Rough figures, taken from calculations and perturbed at random

Formula; Space group; Case; Functional; Remark; Result
wurtzite GaN; P63mc; Al on Ga's site next to Ca on Ga's site; approximate HSE06; -; binding energy of the pair in charge state +1 -0.47 eV
baddeleyite-type HfO2; -; In on Hf's site next to interstitial Cu; approximate HSE06; -; binding energy, neutral complex from neutral partners 5.03 eV
bixbyite Y2O3; -; interstitial O and F occupying one O site side by side; approximate HSE06; F_O–O_i(-1) has rearranged away from the named sites; binding energy (Fermi level at the conduction band's bottom) 0.19 eV
silicon; -; substitutional Ge on the Si site directly beside the Ni_i defect; approximate HSE06; Ge_Si–Ni_i(0) is lower with its parts further apart; binding energy (positive if they attract) (Fermi level at the conduction band's bottom) -0.09 eV
beta-Ga2O3; -; O atom at an interstitial site beside interstitial H; approximate HSE06; -; equilibrium binding energy at the host's own trapped hole's level -0.59 eV
Hf0.5Zr0.5O2 in hafnia's polar orthorhombic form, with Hf and Zr in alternate (001) planes; -; oxygen vacancy beside substitutional tantalum on the hafnium sublattice; approximate HSE06; -; binding energy of the complex formed via Ta_Hf(+1) + v_O(+2) → Ta_Hf–v_O(+3) -0.03 eV
monoclinic ZrO2; -; complex of C at an O site and Si substituting for Zr; approximate HSE06; -; defect-pair binding energy for C_O(+3) + Si_Zr(0) → C_O–Si_Zr(+3) 2.83 eV
InGaZnO4; P2/m; N_O-Sn_In pair, an ordered alloy; approximate HSE06; -; complex binding energy, N_O(0) + Sn_In(+1) → N_O–Sn_In(+1) -0.38 eV
zinc-blende GaAs; -; indium in place of one gallium atom next to tin at a gallium site; approximate HSE06; -; defect-pair binding energy for In_Ga(0) + Sn_Ga(+1) → In_Ga–Sn_Ga(+1) 0.32 eV